Estimated by a model fitted to DFT

When a Te atom occupying an O site next to a W atom occupying a Zr site in monoclinic ZrO2 is calculated with ML-HSE06 (remark: shallow levels aren't counted), the -1/-2 ionization level above the VBM is 4.94 eV.
When the first-neighbour pair formed by an interstitial Be atom and one B atom in place of a host Si atom in zinc-blende SiGe (F-43m) (an ordered alloy) is calculated with estimated HSE06 (remark: shallow levels aren't counted), the energy of the +1/-1 transition above the valence band top is 0.72 eV.
When Y on Zn's site next to a vacancy of O in wurtzite ZnO is calculated with ML-predicted HSE06, the defect-pair binding energy for Y_Zn(+1) + v_O(+2) → Y_Zn–v_O(+3) is -1.09 eV.
We ran ML-estimated HSE06 on As at a site normally held by In paired with N substituting for P at nearest-neighbour distance in zinc-blende InP (remark: shallow levels aren't counted) and found that its ε(+2/+1) referenced to the valence band edge is 0.27 eV.
When a single F interstitial next to C at a site normally held by Sb in zinc-blende GaSb is calculated with estimated HSE06 (remark: shallow levels aren't counted), the location of ε(0/-2) above the valence band edge is 0.46 eV.
We ran ML-estimated HSE06 on C on the N sublattice with one N atom in an interstitial position as its nearest neighbour in wurtzite AlN (remark: shallow levels aren't counted) and found that its transition level above valence band (+2/+1) is 1.57 eV.
When the first-neighbour pair formed by the In_Hf substitutional defect and the Mn_i defect in monoclinic HfO2 is calculated with surrogate HSE06, the binding energy of the +3 complex is 1.39 eV.
We ran ML-predicted HSE06 on the N vacancy paired with the O monovacancy at nearest-neighbour distance in sinoite (Si2N2O) and found that its binding energy for v_N(-1) + v_O(0) → v_N–v_O(-1) is 0.83 eV.
When N on O's site next to interstitial Cl in rutile SnO2 (P42/mnm) is calculated with ML-estimated HSE06 (remark: shallow levels aren't counted), the ε(+5/+4) referenced to the valence band edge is 0.36 eV.
We ran surrogate HSE06 on the nearest-neighbour configuration of a single Y atom replacing Zr and the Co interstitial in HfZrO4 (Pc) (an ordered alloy) (remark: shallow levels aren't counted) and found that its -1/-2 level relative to the VBM is 5.06 eV.
When the 1NN complex of Cu occupying one Mo site with the Ti-on-Mo substitution in 2H-MoS2 (P63/mmc) is calculated with ML-predicted HSE06 (remark: shallow levels aren't counted), the ε(-1/-2) above the valence band maximum is 0.65 eV.
When the Ca_Ga-Te_O pair in β-Ga2O3 is calculated with ML-predicted HSE06 (remark: shallow levels aren't counted), the ε(+1/-1) referenced to the valence band edge is 2.19 eV.
When a nearest-neighbor pair of interstitial carbon and an antimony atom occupying a gallium site in zinc-blende GaAs (F-43m) is calculated with ML-estimated HSE06, the binding energy evaluated at the conduction band's bottom is 1.18 eV.
When a Cu interstitial next to a Mn interstitial in Si-I is calculated with ML-HSE06, the binding energy for Cu_i(+1) + Mn_i(0) → Cu_i–Mn_i(+1) is 0.54 eV.
When the 0 state of the Mo_Zn–V_Zn complex in ZnTe (F-43m) (zinc-blende) is calculated with ML-predicted HSE06, the migration barrier is 1.7 eV.
We ran estimated HSE06 on the first-neighbour pair formed by Mg on the Si sublattice and the Si-on-C substitution in 4H-SiC (remark: shallow levels aren't counted) and found that its +5/+3 ionization level above the VBM is 0.1 eV.
We ran ML-HSE06 on the Te_O-Fe_i complex in c-In2O3 and found that its energy lowering upon pairing, Te_O(0) + Fe_i(0) → Te_O–Fe_i(0) is 0.29 eV.
We ran ML-predicted HSE06 on Mo on Ti's site next to interstitial Na in rutile TiO2 and found that its binding energy (positive if they attract) (Fermi level at mid-gap) is -0.02 eV.
When the B-on-Ga substitution with one Si atom in place of a host In atom as its nearest neighbour in crystalline InGaZnO4, with Ga and Zn ordered in rows is calculated with estimated HSE06, the binding energy (attraction positive) for B_Ga(+1) + Si_In(+1) → B_Ga–Si_In(+2) is 0.1 eV.
We ran estimated r2SCAN on mobile interstitial Fe with charge +1 in bixbyite Sc2O3 and found that its rate-limiting migration barrier is 1.16 eV.
When As at a site normally held by Al and the Mg-on-Al substitution on neighbouring sites in alpha-Al2O3 (R-3c) is calculated with ML-HSE06, the binding energy of the -3 complex is -0.63 eV.
We ran ML-estimated HSE06 on a Li_Si substitution paired with a vacancy on the oxygen site in α-quartz SiO2 (remark: shallow levels aren't counted) and found that its energy of the -2/-3 transition above the valence band top is 6.07 eV.
We ran ML-predicted HSE06 on Mn substituting for Ga as a nearest neighbour of Ti at a site normally held by Ga in wurtzite GaN and found that its binding energy (positive if they attract) (between neutral defects) is 1.92 eV.
We ran surrogate HSE06 on a single Co interstitial next to interstitial Fe in Cu2O (Pn-3m) and found that its energy gain upon Co_i(+1) + Fe_i(+1) → Co_i–Fe_i(+2) is -0.32 eV.
When the F_O-Ge_Hf pair in hafnon, HfSiO4 is calculated with ML-predicted HSE06, the binding energy for E_F pinned at the conduction band's bottom is 0.23 eV.
We ran surrogate HSE06 on Sn on Ga's site next to interstitial Li in zinc-blende GaP (F-43m) and found that its binding energy (positive if they attract) (between neutral defects) is 0.01 eV.
When Co migration by the interstitial mechanism in InGaAs2 (P-4m2) (ordered zinc-blende, charge +3) is calculated with estimated r2SCAN, the long-range migration barrier is 0.74 eV.